A fitted model's guesses for possibly hypothetical materials (not first-principles results)

[ML-DFT-r2SCAN] Zr2Nb3Re3N12 (space group P-62m): largest atomic moment = 0.193 μB
[ML-r2SCAN+rVV10] CdCN2(01-12) on top of ZrMo2O8(001): interface dipole = -0.92 eV